Machine-learning estimates, not calculations

Im-3m Fe(110) on I4/mcm CuAl2(110) by ML-r2SCAN+rVV10 => ideal work of separation (W_sep) 4.01 J/m²
monoclinic tantalum diantimonide (10-1) on cubic LuIr2(111) by ML-r2SCAN+rVV10 => ideal work of separation (W_sep) 2.33 J/m²
rhombohedral NaHoS2(10-14) on tetragonal zirconia(001) by ML-r2SCAN+rVV10 => ideal work of separation (W_sep) 0.73 J/m²
cubic yttrium phosphide (100) on hexagonal cadmium sulfide (10-10) by ML-r2SCAN+rVV10 (remark: this method failed a lab check: work of separation) => ideal work of separation (W_sep) 0.79 J/m²